Estimated by a model fitted to DFT

With estimated HSE06, we obtain for Mn on Hf's site next to a vacancy of Hf in HfO2 in Pca21 (remark: shallow levels aren't counted) a ε(-2/-3) above the valence band maximum of 2.02 eV.
Calculations on the 1NN complex of an extra Li atom between lattice sites with an interstitial H atom in diamond cubic Si in Fd-3m with surrogate HSE06 yield an equilibrium binding energy at mid-gap of 0.64 eV.